Read every value below as a machine-learned estimate of what the stated method would give, not as a calculation or measurement. Some random noise has been added.

Method: ML-estimated HSE06; property: defect-pair binding energy; structure: P at a site normally held by O in the first coordination shell of one Pd atom in an interstitial position in cuprite Cu2O (remark: all defects neutral); value: 2.19 eV.
The ML-estimated HSE06 functional places the pair binding energy (neutral charge states, negative if unbound) for the Co_i defect and a single Au interstitial side by side in SiGe at about 0.80 eV.
At the ML-estimated r2SCAN level, the segregation energy (best interface site versus semiconductor bulk, negative values favour pile-up) for interstitial O sitting between the Mo3Si film and the SiGe(110) surface (remark: an idealized interface) is -0.5 eV.
For H at an interstitial site placed at the Nb6C5 (relaxed from COD 1536531)-on-Si(111) interface (remark: an idealized interface), we find the ML-estimated r2SCAN interfacial segregation energy to be -1.1 eV.
The pair binding energy (energy of the isolated neutral defects minus that of the neutral pair) for Sb on the Ga sublattice and the Bi-on-O substitution side by side in Ga2O3 (C2/m), according to ML-estimated HSE06, is 0.9 eV.
For one Be atom in place of a host Zn atom next to interstitial Zr in ZnSe, ML-estimated HSE06 gives the complex binding energy (sum of the two neutral formation energies minus that of the neutral pair) as 0.53 eV.
With the ML-estimated HSE06 functional, the neutral-state binding energy for Hf occupying one Mo site directly beside an extra F atom between lattice sites in bulk 2H-MoS2 works out to 0.24 eV.
As for the ScSi/Si(111) heterointerface hosting one B atom in place of a host Si atom (remark: an idealized interface), the segregation energy (final minus initial energy as the dopant leaves the semiconductor interior for the best interface site) with ML-estimated r2SCAN comes out at -0.9 eV.
The ML-estimated r2SCAN+rVV10 number for the relaxed work of separation of a layer of W(110) on a substrate of Fe2P-type Pd2Si(0001) with 1.4e14 Si atoms per square centimetre sandwiched between them (remark: this method has passed no lab check, and failed one on pairs that react) is 4.09 J/m².
